Properties predicted by machine learning (not first-principles results).

At the ML-r2SCAN+rVV10 level, a neutral missing Pd atom (v$_{\mathrm{Pd}}$) in tetragonal Ba-Pd compound Ba$_{4}$Pd [I4/mmm] (palladium chemical potential at its upper limit) shows an E$_{form}$ of 1.26 eV.